Estimates, from a fitted model

For each compound: ML-estimated refractive index; ML-estimated enthalpy of formation from the elements [eV/atom]; ML-estimated atomic volume [Å³]; ML-estimated Hill shear modulus [GPa]; ML-estimated highest optical phonon frequency [cm-1]
N2H12ZnBr4O2 (P42/mnm) is 1.67, -0.81, 12.86, 9.3, 2882
NNdO3 is 1.88, -1.96, 13.29, 28.7, 1209
SrSn(TlO3)2 is 2.32, -1.67, 13.83, 54, 629
CdSbN2Br (C2/m) is 2.46, -0.09, 18.94, 27.0, 751
Zn3Sn3As2Sb4 is 3.73, -0.15, 28.7, 25.9, 230
CrCO is 3.00, -1.00, 9.61, 91, 1097
Ca3YbCl3F6 is 1.57, -3.76, 16.06, 32.5, 472
MnK3PCO7 is 1.56, -2.29, 14.38, 23.0, 1477
KC3N2Cl4 is 1.65, -0.35, 20.4, 4.70, 1674
Al2O9Pb3W is 2.29, -2.23, 14.06, 40.6, 920
Rb5TlO4 is 1.82, -1.27, 23.3, 12.2, 431
BeSb is 4.35, -0.03, 19.03, 53, 447
Na2Zn2S3O12 is 1.60, -1.81, 11.83, 29.7, 1278
Nb2Os3O11 is 2.36, -1.79, 11.12, 97, 792
KTlFeP2O8 is 1.81, -2.20, 14.07, 31.4, 1168
Cs2Mn2O12Se3 is 1.69, -1.45, 16.80, 16.4, 933
Au2CdI4 (I-42m) is 2.37, -0.34, 35.3, 6.5, 153
Lu2Si1.4Ge0.6O7 is 1.83, -3.37, 11.91, 77, 1035
Sr3Eu2Br3F7 is 1.63, -3.71, 19.25, 26.1, 335
Pd2H8S3I2O12 is 1.80, -1.01, 13.37, 8.9, 2796
Ga2SiO5 is 1.76, -2.61, 11.00, 77, 1087